Calculated results with some random noise added

approximate HSE06 predicts that gallium on the aluminum site next to silicon replacing an aluminum atom in θ-Al2O3 (space group C2/m) has a binding energy of the complex formed via Ga_Al(0) + Si_Al(+1) → Ga_Al–Si_Al(+1) of 0.11 eV.